crystal, space group, system, method, E_m [eV]
cubic Cd₈Te₇S, "F-43m, No. 216", "interstitial Cd diffusion, ion charge: 2, path: the easiest", ML-HSE06 on a learned potential's paths, 0.56
monoclinic barium orthotitanate, -, "Ba diffusion via vacancies, ion charge: 2, path: the easiest", ML-HSE06 on a learned potential's paths, 1.54
trigonal Rb₆CuAg₂F₁₈, "P-3m1, No. 164", "interstitial Ag diffusion, path: the easiest", ML-r2SCAN on a learned potential's paths, 0.80
hexagonal Mn₅Ge₃, "P6₃/mcm, No. 193", "interstitial Ge diffusion, path: the easiest", ML-r2SCAN on a learned potential's paths, 0.60
monoclinic MgIn₂SnO₆, "C2/m, No. 12", "O diffusion via vacancies, ion charge: -2, path: the easiest", ML-r2SCAN on a learned potential's paths, 0.97
monoclinic CeAg₂Ge₂, "Pm, No. 6", "interstitial Ag diffusion, path: the easiest", ML-r2SCAN on a learned potential's paths, 0.12
Ca2Nb2O7, Fd-3m, "Ca migration by the interstitial mechanism, charge: 2, path: the easiest", ML-r2SCAN on a learned potential's paths, 1.02
cubic barium telluride, "Fm-3m, No. 225", "Ba diffusion via vacancies, ion charge: 2, path: the easiest", ML-r2SCAN on a learned potential's paths, 1.70
Mg2SnO4, Imma, "O migration by the vacancy mechanism, charge: -2, path: the easiest", ML-r2SCAN on a learned potential's paths, 1.04
BaCrO4, P21/c, "O migration by the vacancy mechanism, charge: -2, path: the easiest", ML-r2SCAN on a learned potential's paths, 0.49
trigonal Rb₃Ce(AsO₄)₂, "P-3m1, No. 164", "As diffusion via vacancies, ion charge: 2, path: the easiest", ML-r2SCAN+U on a learned potential's paths, 2.05
orthorhombic Ca₃MoN₄, "Pmn2₁, No. 31", "interstitial Ca diffusion, ion charge: 2, path: the easiest", ML-r2SCAN on a learned potential's paths, 0.56